Crystal, Space group, Case, Theory, Remark, Result
CaZrF6, Cmme, (241) surface, ML-r2SCAN, -, surface energy 0.5 J/m2
monoclinic Ni3Sn4 (001) contact to cubic Cu3VS4 (110), -, -, ML-r2SCAN+rVV10 with HSE06 band edges, this method failed a lab check, electron barrier 0.9 eV
V5PdPt4, P4/mmm, (111) surface, ML-r2SCAN, -, surface energy 2.3 J/m2
hexagonal Zr (10-10) contact to zircon-type ZrSiO4 (100), -, -, ML-r2SCAN+rVV10 with HSE06 band edges, this method failed a lab check, electron barrier 1.3 eV